Learned estimates of DFT results for real and hypothetical materials

compound & space group & theory & interband ε$_{2}$ at 1.5 eV \\
\hline
LaMg$_{2}$SiGe & I4mm, tetragonal & ML-r²SCAN & 19 \\